Surrogate-model predictions for materials that may not exist (not calculations):

At the ML-r²SCAN level, K2Be2SnF8 (R-3m) shows an estimated band gap of 5.2 eV. According to ML-r²SCAN, Sr8Mn2CoN6O2 (P-62m) has an estimated band gap of 0.0 eV. At the ML-r2SCAN+U level, Sn3Ni2Ge2O11 (R-3m, No. 166) shows an estimated band gap of 0.4 eV. At the ML-r²SCAN level, K3ZnNO3Cl4 (Pnma, No. 62) shows an estimated band gap of 4.1 eV. At the ML-r2SCAN+rVV10 level, ordered Cd0.5Zn0.5S (Pmn2_1, No. 31) shows an estimated band gap of 1.9 eV. According to ML-r²SCAN, BaHf10AlIn6Pd2 (I4/mmm) has an estimated band gap of 0.0 eV. According to ML-r²SCAN, InNi2Nd (Pmma, No. 51) (remark: 4f levels left out) has an estimated band gap of 0.0 eV. At the ML-r²SCAN level, Co2YIn2B2N3 (R-3m, No. 166) shows an estimated band gap of 0.0 eV.